ML estimates (not simulated directly).

a-B0.79Al0.21O0.814N0.458 was studied in ML-r2SCAN+rVV10 (remark: a learned potential made the glass), where its Young's modulus of elasticity equals 84 GPa.
Within ML-r2SCAN+rVV10 with HSE06 band edges, Cl on Se's site in SrCaSe2 (P4/nmm) (remark: further charges may be stable) is found to have a trap level E_t − E_v (1+/0) of 2.95 eV.